Estimates for ideal, clean interfaces

crystal; functional; remark; work of separation [J/m²]
film of Ca(111) on KBr(110) (rock salt structure); surrogate r2SCAN+rVV10; this method failed a lab check: a work of adhesion's change between two substrates; 0.37
Zr(0001) on a CsCl(110) substrate; surrogate r2SCAN+rVV10; this method failed a lab check: work of separation; 0.65
YP(100) on a Zr2InN(0001) substrate; surrogate r2SCAN+rVV10; -; 2.58
P63/mmc NbSe2(0001) on Pmmn Ag3Sn(100); surrogate r2SCAN+rVV10; -; 0.9
Ti3Al(0001) on a LaBO3(011) substrate; surrogate r2SCAN+rVV10; this method failed a lab check: work of separation; 1.23
BaAg5(0001) on a TiN(100) substrate; surrogate r2SCAN+rVV10; -; 1.23
β-W(110) on a LaNi2(110) substrate; surrogate r2SCAN+rVV10; -; 4.02
LaCuO3(11-20) on a Ti2AlC(0001) substrate; surrogate r2SCAN+rVV10; -; 7.82
SrCl2(110) on a RbErS2(10-14) substrate; surrogate r2SCAN+rVV10; -; 0.51
Cu(111) on a ZrS3(001) substrate; surrogate r2SCAN+rVV10; this method failed a lab check: work of separation; 1.18
P-6m2 WC(10-11) on P63/mmc Ti(10-10); surrogate r2SCAN+rVV10; -; 4.88
tetragonal MoO2(100) on an Au(110) substrate; surrogate r2SCAN+rVV10; -; 0.71
NaBiO3(0001) on a LiNbO2(0001) substrate; surrogate r2SCAN+rVV10; -; 1.79
CdP2(100) on an InSbS3(001) substrate; surrogate r2SCAN+rVV10; -; 0.38
TaNi3(001) on a PbBrF(001) substrate; surrogate r2SCAN+rVV10; this method failed a lab check: work of separation; 0.67
film of Ba(110) on NbC(001) (rock salt structure); surrogate r2SCAN+rVV10; this method has passed no lab check, and failed one on pairs that react; 1.32